Surrogate-model predictions

With ML-r2SCAN+rVV10, we obtain for NiSb4Te7 (space group P-3m1, No. 164) a predicted band gap of 0.0 eV. With ML-rev-vdW-DF2, we obtain for SrTl2O2 (space group P6_3/mmc, No. 194) a predicted band gap of 1.5 eV. Calculations on MgSnSe2O6 (space group P2_1/c, No. 14) with ML-r2SCAN+rVV10 yield a predicted band gap of 3.2 eV. Calculations on Zn3Mg2Ba3 (space group Cmcm, No. 63) with ML-r2SCAN yield a predicted band gap of 0.0 eV.